Calculated results with some random noise added

Calculations on the complex formed by a vacancy on the O sublattice and a Li-on-Be substitution (V_O–Li_Be) in bromellite (beryllium oxide) with approximate HSE (remark: Li_Be–v_O(-3) is lower with its parts further apart) yield a binding energy (Li_Be′ + V_O′′ ⇌ (Li_Be–V_O)′′′, energy released on pairing) of -0.92 eV.
With approximate HSE, we obtain for the complex formed by a H interstitial defect and a H interstitial defect (H_i–H_i) in cubic scandium oxide (space group Ia-3) a binding energy (neutral pair from neutral constituents, energy released on pairing) of 3.71 eV.
With approximate HSE, we obtain for the complex formed by a Fe interstitial defect and Au at a substitutional site (Fe_i–Au_Si) in diamond cubic silicon (space group Fd-3m) a binding energy (Au_Si′ + Fe_i^× ⇌ (Au_Si–Fe_i)′, energy released on pairing) of 0.9 eV.
Calculations on the complex formed by a vacancy on the B sublattice and a C-on-N substitution (V_B–C_N) in h-boron nitride (space group P6_3/mmc) with approximate HSE (remark: C_N–v_B(+2) can rearrange into a lower defect; C_N–v_B can rearrange into a lower defect; v_B can rearrange into a lower defect) yield a binding energy (C_N^• + V_B^× + h⁺ ⇌ (C_N–V_B)^••, energy released on pairing) of 7.39 eV.
Calculations on the complex formed by a vacancy on the Si sublattice and a B-on-Si substitution (V_Si–B_Si) in 4H-silicon carbide (space group P6_3mc) with approximate HSE (remark: B_Si–v_Si can rearrange into a lower defect; v_Si can rearrange into a lower defect) yield a binding energy (Fermi level in the middle of the gap, energy released on pairing) of 0 eV.
With approximate HSE, we obtain for the complex formed by the O self-interstitial and a Cl-on-O substitution (O_i–Cl_O) in alpha-alumina a binding energy (neutral pair from neutral constituents, energy released on pairing) of 4.4 eV.
With approximate HSE, we obtain for the complex formed by a P-on-Si substitution and a F-on-O substitution (P_Si–F_O) in quartz (silica) (space group P3_221) (remark: F_O–P_Si(+2) may not be converged) a binding energy (F_O^• + P_Si^• ⇌ (F_O–P_Si)^••, energy released on pairing) of -1.2 eV.
Calculations on the complex formed by a Ca-on-Ga substitution and an Al-on-Ga substitution (Ca_Ga–Al_Ga) in beta-gallium oxide (space group C2/m) with approximate HSE yield a binding energy (neutral pair from neutral constituents, energy released on pairing) of -0.08 eV.
Calculations on the complex formed by a Li-on-Ga substitution and a Fe-on-Ga substitution (Li_Ga–Fe_Ga) in alpha-gallium nitride with approximate HSE yield a binding energy (Fe_Ga^× + Li_Ga′ ⇌ (Fe_Ga–Li_Ga)′, energy released on pairing) of 0.65 eV.
With approximate HSE, we obtain for the complex formed by a vacancy on the O sublattice and a B-on-Si substitution (V_O–B_Si) in disilicon dinitride oxide (space group Cmc2_1) a binding energy (B_Si′ + V_O^•• ⇌ (B_Si–V_O)^•, energy released on pairing) of 4.49 eV.
With approximate HSE, we obtain for the complex formed by a Se-on-S substitution and a Nb-on-Mo substitution (Se_S–Nb_Mo) in molybdenite (molybdenum disulfide) (space group P6_3/mmc) a binding energy (neutral pair from neutral constituents, energy released on pairing) of 0.25 eV.
With approximate HSE, we obtain for the complex formed by a Zn-on-In substitution and a Si-on-In substitution (Zn_In–Si_In) in bixbyite indium oxide a binding energy (Si_In^• + Zn_In^× ⇌ (Si_In–Zn_In)^•, energy released on pairing) of 0.05 eV.
With approximate HSE, we obtain for the complex formed by a H interstitial defect and a Sc-on-Hf substitution (H_i–Sc_Hf) in o-hafnium oxide (space group Pca2_1) a binding energy (Sc_Hf′ + H_i^• ⇌ (Sc_Hf–H_i)^×, energy released on pairing) of 0.33 eV.
Calculations on the complex formed by a Sc-on-Hf substitution and a La-on-Hf substitution (Sc_Hf–La_Hf) in ordered Hf0.5Zr0.5O2 (space group Pc) (ordered arrangement of the alloy atoms) with approximate HSE (remark: the host may rearrange around La_Hf–Sc_Hf(+1); the host may rearrange around La_Hf(+1)) yield a binding energy (La_Hf^• + Sc_Hf^× ⇌ (La_Hf–Sc_Hf)^•, energy released on pairing) of 0.33 eV.
Calculations on an As-vacancy complex (V_C–As_C) in diamond (carbon) with approximate HSE yield a binding energy (As_C^• + V_C^× ⇌ (As_C–V_C)^•, energy released on pairing) of 5.86 eV.
With approximate HSE, we obtain for the complex formed by a H interstitial defect and a Cl-on-O substitution (H_i–Cl_O) in monoclinic zirconia (space group P2_1/c) a binding energy (Cl_O^× + H_i′ ⇌ (Cl_O–H_i)′, energy released on pairing) of 0.13 eV.
Calculations on Na on Zn's site next to S on O's site in wurtzite ZnO (space group P63mc) with approximate HSE (remark: Na_Zn–S_O(+5) can rearrange into a lower defect; the host may rearrange around Na_Zn–S_O(+5); Na_Zn–S_O(+5) may not be converged; a level of Na_Zn may be missing; the host may rearrange around S_O(+2)) yield a binding energy (Na_Zn′ + S_O^•• + 4 h⁺ ⇌ (Na_Zn–S_O)^•••••, energy released on pairing) of 4.45 eV.